Output of a DFT surrogate for known or invented materials

At the ML-DFT-r2SCAN level, BiTaO4 (space group P-1) shows a crystallographic density Dx of 9.4 g/cm³.

According to ML-DFT-HSE06, Cl on O's site in Al4CO4 (space group Cmc21) (remark: further charges may be stable) has a (1+/0) CTL below the CBM of 0.60 eV.

At the ML-r2SCAN with HSE06's shift level, amorphous Nb66Pb21Ti13 oxide (remark: a learned potential made the glass; this method failed a lab check) shows a refractive index (633 nm) of 2.208.

At the ML-DFT-r2SCAN level, Y2SeS2 (space group Cc) shows a r2SCAN-calculated gap in the absence of spin-orbit effects of 2.18 eV.

According to ML-r2SCANh, of the electrons alone, at long wavelengths, rhombohedral SrCd(CO3)2 (space group R-3, no. 148) has a RI of 1.650.

According to ML-DFT-HSE06, tetragonal Mg2NiFeO3S (space group P4/nmm, no. 129) has a RI of 2.27.

According to ML-r2SCAN+rVV10, triclinic Ge14H14CdO8 (space group P-1, no. 2) has an elastic constant C66 of 10.0 GPa.

According to ML-r2SCAN shifted to the HSE06 gap, NaLa4RhO8 (space group Cmmm) has a refractive index at a wavelength of 589 nm of 2.17.

According to ML-r2SCAN+rVV10, amorphous 28.2Nb2O5·46.2SnO2·25.6ZrO2 (remark: a learned potential made the glass) has an avg. bond length of 2.047 Å.

At the ML-r2SCAN+U level, cubic CeMgF6 (space group Fm-3m, no. 225) shows an estimated smallest valence-to-conduction band separation at the same k-point of 3.39 eV.

According to ML-DFT-r2SCAN, rhombohedral CePt3O8 (space group R-3m, no. 166) has a Debye temperature θD from the average phonon frequency of 737 K.

At the ML-DFT-r2SCAN level, monoclinic Cr16Ge7MoO40 (space group Cc, no. 9) shows a band-gap shift per unit pressure of 2 meV/GPa.